Surrogate-model predictions

Task: estimate the ML-predicted HSE06 result for Cd on Zn's site next to K on Zn's site in wurtzite ZnO (space group P63mc) (remark: shallow levels aren't counted).
Answer: (0/-1) defect level above the top of the valence band 0.89 eV